Every entry in this file is a machine-learned estimate of what the listed functional would return, not a calculated or measured result. Some random noise has been added.

The ML-HSE06 value of the interstitial trapping energy for the defect in Ge (germanium) made by adding Ru at an interstitial site to the vacancy-centred NV cluster (remark: all defects neutral) is 3.6 eV.
Within the ML-HSE06 approximation, the pair binding energy (> 0 is attractive) for neutral defects for the complex formed by a substitutional germanium dopant and a vanadium interstitial defect in diamond cubic Si (#227) takes the value 0.13 eV.
As for a complex of the Al interstitial and the O interstitial in zinc blende Si0.5Ge0.5 (atomically ordered alloy), the binding energy of the complex (neutral pair from neutral constituents, isolated defects minus complex) with ML-HSE06 comes out at 1.48 eV.
When the N_Si–Al_i complex in zinc-blende SiGe (ordered alloy) is treated with ML-HSE06, the binding energy (positive if they attract) (between neutral defects) is about 3.0 eV.
When the O interstitial added to the dopant-decorated vacancy GaV in diamond-cubic Ge is treated with ML-HSE06, the interstitial binding energy (relative to the existing neutral cluster and a distant neutral interstitial, positive if bound) is 2.2 eV.
The ML-HSE06 functional places the incremental binding energy (separate cluster and interstitial minus the combined complex, all neutral) for the defect in diamond-cubic Ge (Fd-3m) made by adding the Fe interstitial to a complex of one vacancy and two Zn on adjoining lattice sites at about 2.0 eV.
Note that the ML-HSE06 E_b (neutral pair from neutral constituents, positive means attraction) for the boron–gallium complex (B_{Si}–Ga_{Ge}) in zinc-blende SiGe (chemically ordered alloy) is 0.47 eV.
The binding energy (positive if they attract) (between neutral defects) for Cd on Si's site next to Ta on Ge's site in zinc-blende SiGe (F-43m, an ordered alloy), according to ML-HSE06, is about 0.8 eV.
The table lists the ML-HSE06 sequential binding energy (energy with which the preformed neutral cluster holds one further neutral interstitial) for diamond cubic elemental silicon (Fd-3m) containing one N atom in an interstitial position attached to the NV complex as 4.6 eV.
Our ML-HSE06 estimate of the interstitial trapping energy for interstitial Ru trapped by a vacancy with four Mg on neighbouring lattice sites in α-Ge (remark: all defects neutral) is 2.1 eV.
The ML-HSE06 binding energy of the complex for neutral pair from neutral constituents (energy released on pairing) for a P–Co defect pair (P_Si–Coᵢ) in zinc blende SiGe (alloy in an ordered configuration) is 0.5 eV.
We report the ML-HSE06 association energy (neutral pair from neutral constituents, positive = bound) for the Cl_i–Li_i pair in α-Ge as -0.2 eV.
Applied to the N_i–Pt_i pair in diamond-cubic Ge, ML-HSE06 gives the binding energy (positive if they attract) (between neutral defects) as 2.2 eV.
The binding energy E_b (isolated defects minus complex) for neutral pair from neutral constituents obtained with ML-HSE06 for the (Coᵢ–W_Ge) defect complex in germanium is 1.7 eV.
In the case of an extra Cu atom between lattice sites trapped by a dopant-vacancy complex of composition Ga3V in diamond-cubic germanium (remark: all defects neutral), the interstitial-to-cluster binding energy from ML-HSE06 is 3.08 eV.
Based on ML-HSE06, the binding energy for neutral pair from neutral constituents (> 0 is attractive) for a defect pair of Co substituting for Si and O substituting for Ge in zincblende Si0.5Ge0.5 (F-43m, #216, an ordered alloy) is estimated at 2.1 eV.
The ML-HSE06 number for the binding energy for neutral defects (isolated defects minus complex) of the Hfᵢ–Co_Si center in zincblende Si₀.₅Ge₀.₅ (ordered alloy) is 2.3 eV.
